InMnBi2O6 [P2_1/c], (0 1 0) surface plane | ML-DFT-r2SCAN | ionization energy 5.2 eV
β-Ga1.75In0.25O3/β-Al1.25In0.5Ga0.25O3 heterojunction on β-Al1.25Ga0.75O3(−201) | an ML model of a dielectric-dependent hybrid+SOC (remark: this method failed a lab check) | conduction band step from β-In0.25Ga1.75O3 to β-Al1.25In0.5Ga0.25O3 0.6 eV